Machine-learned estimates follow: all values approximate what the named method would give, and none is a calculation or measurement. Some random noise has been added.

Within surrogate r²SCAN+rVV10, the separation energy per unit area (after relaxation, impurity kept on the side that minimizes the energy) for the Pb(111)/B-terminated aluminium diboride-structured TaB2(0001) interface with B at 6.7 atoms per nm² (remark: this method has passed no lab check, and failed one on pairs that react) comes to 1.16 J/m^2.
With surrogate r2SCAN meta-GGA, the relaxed work of separation (impurity left on the energetically preferred surface) for Bi(0001) bonded to MgB-terminated aluminium diboride-structured MgB2(10-14) with an amount of Cl equivalent to 1.17 ML in between (remark: not checked against measurements) is about 0.24 J/m^2.
With exchange and correlation described by surrogate r²SCAN+rVV10, the work of separation after relaxation for the Pd(111)/rock salt-structured TiN(001) interface with F at an areal density of 9.0 nm^-2 (remark: this method has passed no lab check, and failed one on pairs that react) is about 0.71 J/m^2.
Next is the Au(111)-on-TiSi2(111) (C49 type) interface carrying 8.7e14 atoms/cm² of B (remark: not checked against measurements), where surrogate r2SCAN meta-GGA puts the relaxed separation energy per unit area at 1.22 J/m^2.
For a system consisting of the Bi(0001)/B-terminated aluminium diboride-structured HfB2(0001) boundary decorated with Mn at 10.9 atoms per nm² (remark: not checked against measurements), the surrogate r2SCAN meta-GGA relaxed film-substrate work of separation is 1.3 J/m^2.
If surrogate r²SCAN+rVV10 is used for rock salt-structured NaF(001) covered first with 8.5e14 atoms/cm² of O and then with Ir(001) (remark: this method failed a lab check: a work of adhesion's change between two substrates), the resulting work of separation is 0.5 J/m^2.
With the surrogate r²SCAN+rVV10 functional, the interfacial work of separation (both surfaces relaxed, impurity retained by the one that binds it more strongly) for the W(110)/molybdenum disilicide-structured WSi2(110) interface with N at 0.95 monolayer coverage (remark: this method has passed no lab check, and failed one on pairs that react) works out to 2.51 J/m^2.
The surrogate r²SCAN+rVV10 data give the interfacial work of separation for Ir(001) on rutile-structured RuO2(110) with Cl at 6.4 atoms per nm² between them (remark: this method has passed no lab check, and failed one on pairs that react) as about 0.39 J/m^2.
The short answer is that the surrogate r2SCAN meta-GGA relaxed separation energy per unit area for Pd(111) on ZrO2(111) (baddeleyite type) with 13.2 B atoms per square nanometre where the two meet (remark: not checked against measurements) is 1.26 J/m^2.
What does surrogate r²SCAN+rVV10 give for the impurity-modified work of separation of the interface between Cu(111) and rock salt-structured ZrN(110) containing an amount of B equivalent to 0.09 ML (remark: this method has passed no lab check, and failed one on pairs that react)? about 3.1 J/m^2.
The work of separation that surrogate r²SCAN+rVV10 assigns to an interface holding 3/4 ML of C between Ir(111) and ilmenite-structured ZnTiO3(0001) (remark: this method failed a lab check: a work of adhesion's change between two substrates) is about 1.1 J/m^2.
Q: What is the surrogate r2SCAN meta-GGA relaxed separation work for V(110) on spinel-structured MgAl2O4(001) with B at 10.0 atoms per nm² trapped beneath the film (remark: not checked against measurements)? A: about 0.5 J/m^2.
Here the work of separation after relaxation for Cu(111)/rock salt-structured CaO(001) with H impurities at 1.1e15 cm⁻² between film and substrate (remark: not checked against measurements) is given by surrogate r2SCAN meta-GGA as 0.5 J/m^2.
Within the surrogate r²SCAN+rVV10 approximation, the impurity-modified work of separation for ilmenite-structured ZnTiO3(0001) covered first with a sheet density of 9.0e14 O atoms per cm² and then with Ir(111) (remark: this method failed a lab check: a work of adhesion's change between two substrates) takes the value 0.7 J/m^2.
